# ML estimates

ML-r2SCAN+U run on Rh2Ni2O5 (space group Pnma), (201) facet finished: valence band maximum below the vacuum level = 4.92 eV
ML-r2SCAN+rVV10 with HSE06 band edges run on cubic CsPbF3(110) on top of cubic CsAu(110) finished: valence band discontinuity ΔEv (positive if higher in CsPbF3) = -1.22 eV
ML-DFT-r2SCAN run on TaCo2O6 (space group P-31m), (10-13) surface finished: vacuum work function = 6.50 eV
ML-r2SCAN+rVV10 run on Tl2SbSe3 (space group C2/m), (20-1) facet finished: vacuum work function = 4.19 eV
ML-DFT-HSE06 run on amorphous silicon-arsenic-sulfur (21 at.% Si, 7 at.% As and 72 at.% S) (remark: a learned potential made the glass) finished: estimated band gap Eg excluding band-tail states = 3.47 eV
ML-r2SCAN with hybrid band edges run on amorphous Dy0.6Ga0.4O1.5 on InAs (remark: a learned potential made the glass; this method failed a lab check; 4f levels left out) finished: conduction band offset (Dy0.6Ga0.4O1.5 minus InAs) = 2.61 eV
ML-r2SCAN with HSE06 band edges run on β-Ga2O3(-201)–NbNi3 interface (remark: this method failed a lab check) finished: n-SBH = 0.12 eV
ML-DFT-r2SCAN run on SrTiF6·2H2O (space group P21/c) finished: low-frequency dielectric constant = 7.6